Estimates, from a fitted model

For each compound: ML-estimated band gap [eV]; ML-estimated Debye temperature [K]; ML-estimated dielectric constant
Cd₀.₉₄Hg₀.₀₆O | 2.35 321 18.6
SrZnS₀.₉Se₀.₁O | 3.24 323 10.3
Tb₂In₁₂S₂₁ | 1.64 267 21.3
K2MgN2O14 | 3.91 303 4.84
Li₆Mg₄Cd₄Ge₃S₁₇ | 3.42 306 7.8
SnV₄O₈ | 0.75 534 17.8
LiMg₃Sb₃O₁₁ | 4.39 555 11.9
LuTeBrO₃ | 3.97 205 9.8
Tb₁.₂Eu₀.₈OS₂ | 1.65 273 16.4
Na₃Ta₃Bi₂B₆O₂₁ | 3.51 407 25.0
Cd(AsSe₂)₂ | 1.53 179 23.4
Co₀.₉₄Cr₀.₀₆P₂ | 0.28 667 30.1
In₃SnBr₅ | 2.16 135 23.7
Co₂.₈Ni₀.₂O₄ | 1.40 515 11.5
MgLi₂SiSe₄ (Pc, No. 7) | 3.37 258 7.4
ZnCu₂SnSe₂S₂ | 1.28 270 12.0